ML estimates (not first-principles results)

ML-r²SCAN predicts that Mo₂V₂O₁₁ (Pmn2₁, No. 31) has an electron effective mass m* of 1.07 m0.